According to ML-r2SCAN, the Cd2TiO4 (0 1 1) surface (Pnma, No. 62) has an ionization energy of 6.29 eV.
At the ML-r2SCAN level, the (100) surface of CBr2 (Fd-3m) shows an ionization energy of 6.77 eV.